compound  symmetry  system  theory  remark  result
La4N2Se3  C2/c, #15  hydrogen in an interstitial position, under the most favorable growth conditions for the defect  ML-r2SCAN+rVV10 with HSE06 band edges  further charges may be stable  formation energy for EF in the middle of the band gap 0.10 eV
KYCd2S4  R3m  Mg on Y's site, in the growth that favours it most  ML-r2SCAN with HSE06 band edges  further charges may be stable  formation energy for EF in the middle of the band gap 0.22 eV
MgS  R3m, #160  magnesium-on-sulfur antisite defect, under the most favorable growth conditions for the defect  ML-r2SCAN with HSE06 band edges  further charges may be stable  formation energy for EF in the middle of the band gap 2.18 eV
Cs3TlSb2  Ibam, #72  nickel in an interstitial position  an ML model of the study of a defect (r2SCAN+rVV10, against HSE06's band edges)  further charges may be stable  E_f(defect) at EF = (EV + EC)/2 for the most favorable chemical potentials 1.49 eV
Li2PdF6  Fm-3m, #225  hydrogen in an interstitial position, under the most favorable growth conditions for the defect  ML-r2SCAN with HSE06 band edges  further charges may be stable  formation energy for EF in the middle of the band gap 0.55 eV
ordered Ge0.25Si0.75O2  P3_221, #154  rhodium replacing oxygen, under the most favorable growth conditions for the defect  ML-r2SCAN with HSE06 band edges  further charges may be stable  formation energy for EF in the middle of the band gap 3.84 eV
PbMg3TiN4  I4_1/a, #88  lead vacancy defect, under the most favorable growth conditions for the defect  ML-r2SCAN with HSE06 band edges  further charges may be stable  formation energy for EF in the middle of the band gap 2.97 eV
Nb2SiTe4  P2_1/c, #14  antimony replacing tellurium, under the most favorable growth conditions for the defect  ML-r2SCAN+rVV10 with HSE06 band edges  further charges may be stable  formation energy for EF in the middle of the band gap 0.54 eV
HgTeS3  P-1, #2  hydrogen replacing tellurium  an ML model of the study of a defect (r2SCAN+rVV10, against HSE06's band edges)  further charges may be stable  E_f(defect) at EF = (EV + EC)/2 for the most favorable chemical potentials 0.98 eV
Cu2CdGeSe2S2  Fmm2, #42  aluminum replacing germanium, under the most favorable growth conditions for the defect  ML-r2SCAN with HSE06 band edges  further charges may be stable  formation energy for EF in the middle of the band gap 0.55 eV
ZnZrNb2O8  P2, #3  lithium replacing zinc, under the most favorable growth conditions for the defect  ML-r2SCAN with HSE06 band edges  further charges may be stable  formation energy for EF in the middle of the band gap 0.28 eV